Neural-network predictions (not first-principles results):

CdCaO2 in P3m1, neutral Cd vacancy, Cd-rich / ML-DFT-r2SCAN / formation enthalpy: 4.91 eV
titanium iron boride (Ti<sub>2</sub>FeB<sub>2</sub>) in P4/mbm, neutral Fe monovacancy, μ_Fe at the Fe-rich limit / ML-DFT-r2SCAN / formation enthalpy: 2.33 eV
rutile-type tellurium dioxide, neutral Te monovacancy, μ_Te at the Te-rich limit / ML-DFT-r2SCAN / formation enthalpy: 2.54 eV
titanium cobalt oxide (TiCoO) in F-43m, neutral Ti monovacancy, μ_Ti at the Ti-rich limit / ML-DFT-r2SCAN / formation enthalpy: 0.77 eV
intermetallic Y<sub>3</sub>IrGa<sub>3</sub> in C2/m, neutral Ga monovacancy, μ_Ga at the Ga-rich limit / ML-DFT-r2SCAN / formation enthalpy: 2.14 eV
intermetallic Nb<sub>4</sub>MnRu<sub>5</sub> in C2/m, neutral Nb monovacancy, μ_Nb at the Nb-rich limit / ML-DFT-r2SCAN / formation enthalpy: 2.59 eV
magnesium gallium boride (Mg<sub>2</sub>GaB<sub>2</sub>) in Pmmn, neutral Ga monovacancy, μ_Ga at the Ga-rich limit / ML-DFT-r2SCAN / formation enthalpy: 0.88 eV
Hg<sub>4</sub>TeS<sub>3</sub> in Pmn2<sub>1</sub>, neutral Hg monovacancy, μ_Hg at the Hg-rich limit / ML-r²SCAN+rVV10 / formation enthalpy: 1.48 eV
Mg3SiO in Imma, neutral Mg vacancy, Mg-rich / ML-DFT-r2SCAN / formation enthalpy: 0.94 eV
bismuth gallium sulfide (BiGaS<sub>3</sub>) in Ama2, neutral S monovacancy, μ_S at the S-rich limit / ML-HSE06+D3 / formation enthalpy: 2.12 eV
intermetallic LiLa<sub>2</sub>Zn in Fm-3m, neutral La monovacancy, μ_La at the La-rich limit / ML-DFT-r2SCAN / formation enthalpy: 1.31 eV
titanium indium nitride (Ti<sub>2</sub>InN) in P6<sub>3</sub>/mmc, neutral In monovacancy, μ_In at the In-rich limit / ML-DFT-PBEsol / formation enthalpy: 2.20 eV
Ba<sub>2</sub>CoTeO<sub>6</sub> in P2<sub>1</sub>/c, neutral Ba monovacancy, μ_Ba at the Ba-rich limit / ML-r²SCAN+U / formation enthalpy: 9.11 eV
indium bismuth selenide (In<sub>5</sub>BiSe) in P1, neutral Bi monovacancy, μ_Bi at the Bi-rich limit / ML-r²SCAN+rVV10 / formation enthalpy: 0.96 eV
scandium vanadium oxide (Sc<sub>15</sub>V<sub>9</sub>O<sub>32</sub>) in C2/m, neutral O monovacancy, μ_O at the O-rich limit / ML-DFT-r2SCAN / formation enthalpy: 6.32 eV
indium gallium selenide (InGa<sub>3</sub>Se<sub>5</sub>) in P3m1, neutral Se monovacancy, μ_Se at the Se-rich limit / ML-r²SCAN+rVV10 / formation enthalpy: 1.82 eV